## Sm₂MnCrO₆ (P2₁/c)
ML-r2SCAN+U results
formation energy: -3.10 eV/atom